Machine-learning estimates, not calculations

estimated r2SCAN+rVV10 gives Pm-3m TiRu(100) on P4/mcc TaTe4(100) a work of separation (WoS) of 2.46 J/m^2.
estimated r2SCAN+rVV10 predicts that Cd(0001)/RuSi(110) (remark: this method has passed no lab check, and failed one on pairs that react) has an interfacial cleavage energy of 1.56 J/m^2.
estimated r2SCAN+rVV10 predicts that a tetragonal Nb₂₁S₈(110)/hexagonal Ni₃N(112̄1) stack has a work of separation (WoS) of 4.44 J/m^2.
estimated r2SCAN+rVV10 predicts that Fm-3m Cu(100) on I4/m Nb5Te4(110) has a work of separation (WoS) of 1.53 J/m^2.
estimated r2SCAN+rVV10 predicts that an orthorhombic TaB(010)/tetragonal TlAlF₄(001) stack (remark: this method failed a lab check: work of separation) has a work of separation (WoS) of 0.66 J/m^2.
estimated r2SCAN+rVV10 gives a cubic CoSi₂(111)/tetragonal TiH₂(112) stack a work of separation (WoS) of 2.32 J/m^2.
estimated r2SCAN+rVV10 predicts that a cubic K₂Te(110)/tetragonal InGaAs₂(100) [zincblende (110)] stack has a work of separation (WoS) of 0.58 J/m^2.
estimated r2SCAN+rVV10 predicts that a SiC(110) (F4̄3m)/cubic La₂Zr₂O₇(110) stack has a work of separation (WoS) of 1.32 J/m^2.
estimated r2SCAN+rVV10 predicts that a cubic Fe(111)/rhombohedral RbHoO₂(0001) stack (remark: this method failed a lab check: work of separation) has a work of separation (WoS) of 0.34 J/m^2.
estimated r2SCAN+rVV10 predicts that a monoclinic Ta₂Te₃(201̄)/cubic Cr₃Si(100) stack has a work of separation (WoS) of 1.36 J/m^2.
estimated r2SCAN+rVV10 predicts that I4/mcm Co2B(110) on Fm-3m Rb2PbCl6(111) (remark: this method failed a lab check: work of separation) has a work of separation (WoS) of 2.16 J/m^2.
estimated r2SCAN+rVV10 gives an orthorhombic AlO₂H(100)/orthorhombic MgB₄(001) stack a work of separation (WoS) of 0.91 J/m^2.
estimated r2SCAN+rVV10 predicts that Cmcm ScSi(010) on Pmn21 WTe2(001) has a work of separation (WoS) of 1.02 J/m^2.
estimated r2SCAN+rVV10 gives a cubic NbRh₃(110)/cubic HfW₂(100) stack a work of separation (WoS) of 5.75 J/m^2.
estimated r2SCAN+rVV10 gives a cubic ScRh₃(100)/hexagonal Os(0001) stack a work of separation (WoS) of 5.2 J/m^2.
estimated r2SCAN+rVV10 gives a cubic LaMg₃(100)/cubic Si(100) stack (remark: this method failed a lab check: work of separation) a work of separation (WoS) of 2.62 J/m^2.
estimated r2SCAN+rVV10 gives a tetragonal MoSi₂(110)/tetragonal Ca₄P₂O(101) stack (remark: this method failed a lab check: work of separation) a work of separation (WoS) of 1.47 J/m^2.
estimated r2SCAN+rVV10 gives a tetragonal NbTe₄(100)/tetragonal Ta₂B(101) stack a work of separation (WoS) of 2.33 J/m^2.
estimated r2SCAN+rVV10 gives Pm-3m ErMg(111) on P-3m1 Rb2PtC2(11-20) (remark: this method failed a lab check: work of separation) a work of separation (WoS) of 1.49 J/m^2.
estimated r2SCAN+rVV10 gives an orthorhombic Ba₂ZnAs₂(110)/orthorhombic AlInN₂(100) [wurtzite (11-20)] stack a work of separation (WoS) of 0.97 J/m^2.
estimated r2SCAN+rVV10 gives a hexagonal Pd₂Ge(101̄0)/cubic NaI(110) stack (remark: this method failed a lab check: work of separation) a work of separation (WoS) of 0.77 J/m^2.
estimated r2SCAN+rVV10 gives Pnma La2TiO5(100) on P4/nmm BiOCl(001) a work of separation (WoS) of 0.77 J/m^2.
estimated r2SCAN+rVV10 gives a cubic Pt(111)/hexagonal ScB₂(112̄0) stack a work of separation (WoS) of 5.34 J/m^2.
estimated r2SCAN+rVV10 predicts that a cubic NdS(100)/cubic CsBr(100) stack (remark: this method failed a lab check: work of separation) has a work of separation (WoS) of 0.26 J/m^2.
estimated r2SCAN+rVV10 gives P63/mmc K3Bi(0001) on Pnnm InS(010) a work of separation (WoS) of 0.68 J/m^2.
estimated r2SCAN+rVV10 gives a cubic ScS(100)/hexagonal ZrNi₃(101̄1) stack a work of separation (WoS) of 2.53 J/m^2.
estimated r2SCAN+rVV10 gives Ce(111)/NaF(001) (remark: this method failed a lab check: a work of adhesion's change between two substrates) an interfacial cleavage energy of 0.48 J/m^2.
estimated r2SCAN+rVV10 predicts that P63/mmc Re(0001) on P63/mmc TiSe(10-10) has a work of separation (WoS) of 2.83 J/m^2.
estimated r2SCAN+rVV10 predicts that Ta(110)/Sn-terminated CaSnO₃(010) (remark: this method failed a lab check: a work of adhesion's change between two substrates) has an interfacial cleavage energy of 3.97 J/m^2.
estimated r2SCAN+rVV10 predicts that a tetragonal CaCrO₄(101)/trigonal Li₂CeP₂(0001) stack has a work of separation (WoS) of 0.96 J/m^2.
estimated r2SCAN+rVV10 predicts that a tetragonal TaNi₂(001)/orthorhombic TaB(001) stack has a work of separation (WoS) of 5.33 J/m^2.
estimated r2SCAN+rVV10 gives Fd-3m LaMg2(111) on Fd-3m PrMg2(111) a work of separation (WoS) of 1.9 J/m^2.